Machine-learning estimates, not calculations

crystal	space group	system	method	remark	position of the +3/+1 level above the VBM [eV]
monoclinic ZrO2	P21/c	N on O's site next to interstitial C	ML-predicted HSE06	shallow levels aren't counted	3.13